{"formula": "MgNiPtIn", "sg": "F-43m", "xc": "ML-r2SCAN", "bulk modulus B_0 [GPa]": 137}
{"formula": "tetragonal Sc5Al4Ir3Ru4Rh", "sg": "P4/mmm, tetragonal", "xc": "ML-r2SCAN", "bulk modulus B_0 [GPa]": 181}
{"formula": "tetragonal ScPd4Ni3", "sg": "I4/mmm, tetragonal", "xc": "ML-r2SCAN", "bulk modulus B_0 [GPa]": 168}
{"formula": "tetragonal NaTlTe2", "sg": "P-42m, tetragonal", "xc": "ML-r2SCAN+rVV10", "bulk modulus B_0 [GPa]": 21.2}